- Pnma BaI2(001) on I-42d CuBSe2(101): ML-r2SCAN+rVV10 with HSE06 band edges valence-band edge of the film above that of the substrate -1.44 eV